{"formula": "intermetallic Ni2Sn3Cu", "sg": "P4mm", "xc": "ML-DFT (r2SCAN)", "rigidity modulus [GPa]": 43.7}